# Surrogate-model predictions

Q: What does ML-r2SCAN meta-GGA give for BaRu2PN (space group Cmcm)?
A: The permittivity at 633 nm (ε2) is 17.7.

Task: estimate the ML-r2SCAN meta-GGA result for Sc4Co2Ga5 (space group P-31m).
Answer: permittivity at 633 nm (ε2) 20.4

Task: estimate the ML-r2SCAN meta-GGA result for Zr2Zn2Sc (space group C2).
Answer: permittivity at 633 nm (ε2) 19.3

Q: What does ML-r2SCAN meta-GGA give for CaAgAl2 (space group Cmcm)?
A: The permittivity at 633 nm (ε2) is 21.0.

Task: estimate the ML-r2SCAN meta-GGA result for Ti8P3NSe4 (space group R-3m).
Answer: permittivity at 633 nm (ε2) 14.5

Task: estimate the ML-r2SCAN meta-GGA result for ScTa3Ga10Co2 (space group C2/m).
Answer: permittivity at 633 nm (ε2) 25.1

Q: What does ML-r2SCAN meta-GGA give for Co5Be4Al (space group P4/mmm)?
A: The permittivity at 633 nm (ε2) is 15.0.

Task: estimate the ML-r2SCAN meta-GGA result for SrCaNi2Ge4 (space group Amm2).
Answer: permittivity at 633 nm (ε2) 10.6

Task: estimate the ML-r2SCAN meta-GGA result for VMoCo2 (space group P4/mmm).
Answer: permittivity at 633 nm (ε2) 33.6

Task: estimate the ML-r2SCAN+rVV10 result for ZrPtAl (space group P-62m).
Answer: permittivity at 633 nm (ε2) 26.3

Q: What does ML-r2SCAN meta-GGA give for La7Ti3Al7Ag2Ge14P7 (space group I-4m2)?
A: The permittivity at 633 nm (ε2) is 20.7.

Task: estimate the ML-r2SCAN meta-GGA result for Nb4CoP (space group P4/mcc).
Answer: permittivity at 633 nm (ε2) 32.3